## orthorhombic Cd12Zn3NiTe16 (space group Fmm2), at 300 K
ML-r2SCAN+rVV10 results
isotopically pure lattice thermal conductivity: 2.5 W/(m K)

## tetragonal Ra2CuO2F2 (space group I4/mmm), at 300 K
ML-r2SCAN results
isotopically pure lattice thermal conductivity: 4 W/(m K)

## monoclinic Na2MgHfSe4 (space group P2/m), at 300 K
ML-r2SCAN results
isotopically pure lattice thermal conductivity: 2.1 W/(m K)

## Mg3CdTe4 (space group P-43m), at 300 K
ML-r2SCAN+rVV10 results
isotopically pure lattice thermal conductivity: 7 W/(m K)